In0.1875Al0.8125As0.8125P0.1875/Al0.25Ga0.75P on AlP(110) / ML-HSE06+SOC (remark: this method failed a lab check) / conduction band offset (second layer relative to the first layer): 0.5 eV
orthorhombic PtSi(100) on top of NaCl-type LaBi(100) / ML-r2SCAN+rVV10 (remark: this method failed a lab check) / ideal work of separation (W_sep): 1.8 J/m2
glassy TiO₂–Al₂O₃ (69.3 mol% TiO₂, 30.7 mol% Al₂O₃) / ML-r2SCAN with HSE06's shift (remark: a learned potential made the glass; this method failed a lab check) / estimated band gap energy by the Tauc method: 4.2 eV
Ni5Cd2AlSi7 (space group R3m) / ML-DFT (r2SCAN) / K0: 141 GPa
CuC₂N₃ (copper(I) dicyanamide) (space group Cmcm, #63), hydrogen interstitial defect / ML-r2SCAN+rVV10 with HSE06 band edges (remark: further charges may be stable) / (+/0) CTL above the VBM: 1.2 eV
Cu₂ZnSiS₄ (CZSiS) (space group Pmn2₁, #31), palladium substitutional on silicon / ML-r2SCAN with HSE06 band edges (remark: further charges may be stable) / (0/-) CTL above the VBM: 0.9 eV
zircon-type ZrSiO₄(110) on top of TmP(110) [F4̄3m] / ML-r2SCAN+rVV10 with HSE06 band edges (remark: 4f levels left out) / valence band offset (film relative to the substrate): -3.9 eV
RhNiCoCr (space group Pmmm, #47) / ML-DFT (r2SCAN) / estimated bandgap: 0.0 eV